Surrogate-model predictions

{"compound": "m-HfO2", "system": "complex of Ag substituting for Hf and a missing Hf atom", "method": "ML-estimated HSE06", "E_B (neutral) [eV]": 1.2}